Task: estimate the ML-r2SCAN result for V10CuNiW8 (space group P4/mmm).
Answer: product of resistivity and mean free path 10.3 ×10⁻¹⁶ Ω m²